Approximate values from a learned model for real and hypothetical materials (not simulated directly)

ML-r2SCAN run on tetragonal As4CoGdPd17 in I4/m finished: estimated band gap = 0.0 eV
ML-r2SCAN with hybrid band edges run on 4H-SiC channel with a Sn0.9Hf0.1O1.1 dielectric (remark: a learned potential made the glass; this method failed a lab check) finished: conduction band offset ΔE_c (positive if lower in the semiconductor) = -1.1 eV
ML-r2SCAN+rVV10 run on orthorhombic O6Pb3S in Cmcm finished: estimated band gap = 3.1 eV
ML-HSE06 run on monoclinic Al3C2In3N16Zn11 in Cm, In_i center (remark: further charges may be stable) finished: transition level ε(0/-1) measured from the VBM = 2.2 eV